# Estimates from a network trained on simulations for real and hypothetical materials

[ML-r²SCAN] GdMgPt [P-62m, hexagonal]: imaginary relative permittivity (2nk) at 633 nm = 18
[ML-r²SCAN] SrY4Pt5 [P4/mmm, tetragonal]: imaginary relative permittivity (2nk) at 633 nm = 13